A fitted model's guesses for possibly hypothetical materials (not first-principles results)

Calculations on CaCuIn$_2$ (Cmcm, no. 63) with ML-r²SCAN yield a predicted band gap of 0.00 eV.

Calculations on GaAs0.4375Sb0.5625/In0.1875Al0.8125Sb on InAs0.6875P0.3125(001) with ML-HSE06 + SOC (remark: this method failed a lab check) yield a VBO (GaAs$_{0.4375}$Sb$_{0.5625}$ relative to In$_{0.1875}$Al$_{0.8125}$Sb) of 0.07 eV.

With ML-r²SCAN+rVV10 with HSE06 band edges, we obtain for Ge on In's site in Ca2Mg4In3Ag3S12 (P-1) (remark: further charges may be stable) a transition level ε(0/−) measured from the VBM of 1.81 eV.

Calculations on the (100) surface of SrCrNbO$_6$ (P4$_2$nm, no. 102) (from the bulk band edges) with ML-r²SCAN yield a VBM depth below vacuum of 6.32 eV.